strontium hafnate (010) [Pnma] with a lutetium monosulfide (100) [Fm-3m] overlayer by ML-r2SCAN+rVV10 (remark: this method failed a lab check) => work of separation 1.72 J/m2
orthorhombic Pb(BF4)Cl in Pmn2_1 by ML-r2SCAN+rVV10 => electron effective mass 0.94 m₀
1L-MoSi2N4 in contact with vanadium disulfide by ML-r2SCAN+rVV10 with HSE06 band edges (remark: this method failed a lab check) => electron injection barrier 1.86 eV
orthorhombic LaGa3(BO3)4(110) slab in Cmm2 by ML-r²SCAN => surface energy per unit area 1.07 J/m2
orthorhombic Sc2Pd3Cu3(211) slab in Pmmm by ML-r²SCAN => surface energy per unit area 1.61 J/m2
orthorhombic Li8Sb2Te in Immm by ML-r²SCAN => r2SCAN-calculated ε_inf 7.05
amorphous Se74La26 by ML-r²SCAN (remark: a learned potential made the glass) => ε(0) 21.1
1:2 ordered perovskite Ba3MgTa2O9(01-12) slab by ML-r²SCAN => ionisation energy 5.63 eV
monoclinic CsHf6O2(SeN2)3F15 in Cm by ML-r2SCANh => static ε_r 9.0
terbium oxytelluride (102) [I4/mmm] with a calcium fluoride (111) [Fm-3m] overlayer by ML-r2SCAN+rVV10 (remark: this method failed a lab check) => work of separation 0.78 J/m2
trigonal BaPr2Se3 in P-3m1 by ML-r²SCAN => ρ(300 K) 40.0 μΩ-cm
trigonal Ti5V5Ga2SeN5 in P-3m1 by ML-r²SCAN => modulus of rigidity 124 GPa